Neural-network predictions (not simulated directly):

ML-r2SCAN predicts that rhombohedral ZrTi4Se8 (space group R-3m, #166) has an elastic modulus c13 of 35 GPa.